The numbers that follow are not calculations or measurements: all are machine-learned estimates of what the specified method would give. Some random noise has been added.

Question: For Au at an interstitial site added to a dopant-vacancy complex of composition Mg4V in silicon, what is the capture energy (drop in energy on adding one neutral interstitial to the neutral cluster) in ML-estimated HSE06? Answer: 4.3 eV.
We report the ML-estimated HSE06 pair binding energy (energy of the isolated neutral defects minus that of the neutral pair) for the 1NN complex of a single Be atom replacing In with one H atom in an interstitial position in In0.5Ga0.5As, with In and Ga in alternate (001) planes (the real alloy is mostly random) as 1.4 eV.
The ML-estimated HSE06 prediction for the interstitial binding energy (relative to the existing neutral cluster and a distant neutral interstitial, positive if bound) of a single Sc interstitial attached to the dopant-decorated vacancy Bi2V in Si (Fd-3m) is 2.34 eV.
ML-estimated HSE06 pair binding energy (neutral charge states, negative if unbound) for Zn substituting for Ge as a nearest neighbour of a substitutional Br atom in germanium: about 1.8 eV.
The ML-estimated HSE06 result for the defect-pair binding energy of one Zr atom in an interstitial position and substitutional Au on the Ge site on neighbouring sites in SiGe, ordered as zinc blende (the real alloy is random) (remark: all defects neutral) is 1.7 eV.
Going by ML-estimated HSE06, the neutral complex binding energy for the first-neighbour pair formed by C substituting for N and interstitial Ru in GaN (P63mc) should be 3.58 eV.
